Estimates for ideal, clean interfaces

At the surrogate r2SCAN+rVV10 level, FePt (001) grown on LiBr (100) (remark: this method failed a lab check: work of separation) shows a work of separation W_sep of 0.77 J/m^2.
According to surrogate r2SCAN+rVV10, Te2O5 (001) grown on BeS (110) has a work of separation W_sep of 1.18 J/m^2.
According to surrogate r2SCAN+rVV10, Fd-3m YPt2(110) on R-3m Sr3P2O8(01-12) (remark: this method failed a lab check: work of separation) has a work of separation W_sep of 1.41 J/m^2.
At the surrogate r2SCAN+rVV10 level, PdCoO2 (0001) grown on rhombohedral Al2O3 (0001) (remark: this method failed a lab check: work of separation) shows a work of separation W_sep of 2.4 J/m^2.
At the surrogate r2SCAN+rVV10 level, NbRh3 (100) grown on HoS (100) shows a work of separation W_sep of 3.07 J/m^2.
At the surrogate r2SCAN+rVV10 level, RbHoSe2 (10-11) grown on RbNdS2 (10-11) shows a work of separation W_sep of 0.67 J/m^2.
According to surrogate r2SCAN+rVV10, Ni3C (01-12) grown on TiGe2 (001) has a work of separation W_sep of 4.42 J/m^2.
At the surrogate r2SCAN+rVV10 level, NdMg2 (111) grown on Mo (111) shows a work of separation W_sep of 3.3 J/m^2.
According to surrogate r2SCAN+rVV10, ZnSiAs2 (110) grown on KZnF3 (110) has a work of separation W_sep of 0.99 J/m^2.
At the surrogate r2SCAN+rVV10 level, Nb3Al2C (110) grown on SrCN2 (01-12) (remark: this method failed a lab check: work of separation) shows a work of separation W_sep of 1.11 J/m^2.
According to surrogate r2SCAN+rVV10, I4/mmm MoSi2(110) on F-43m GaAs(111)A (remark: this method failed a lab check: work of separation) has a work of separation W_sep of 1.51 J/m^2.
According to surrogate r2SCAN+rVV10, BaAu2O4 (112) grown on ScVO4 (101) has a work of separation W_sep of 1.4 J/m^2.
At the surrogate r2SCAN+rVV10 level, cubic C (111) grown on TeO3 (10-11) shows a work of separation W_sep of 4.23 J/m^2.
According to surrogate r2SCAN+rVV10, Cmcm HfSi2(010) on P21/m Ta2Se3(10-1) has a work of separation W_sep of 1.71 J/m^2.
According to surrogate r2SCAN+rVV10, F-43m InP(100) on Fm-3m NiO(100) has a work of separation W_sep of 1.06 J/m^2.
At the surrogate r2SCAN+rVV10 level, ZrSe3 (001) grown on TlF (100) shows a work of separation W_sep of 0.29 J/m^2.